Machine-learning estimates for real and hypothetical materials (not first-principles results).

ML-r2SCAN meta-GGA run on GaAuZr [P-6m2], (0001) slab finished: tensile surface stress averaged over directions = -1.09 N/m